Surrogate-model predictions for possibly hypothetical materials (not first-principles results).

| formula | symmetry | theory | direct optical absorption coefficient α at λ = 589 nm [per μm] |
|---|---|---|---|
| Fe4Ce3Ba3O13 | P4_332, cubic | ML-r2SCAN+U shifted to the HSE06 gap | 1.4 |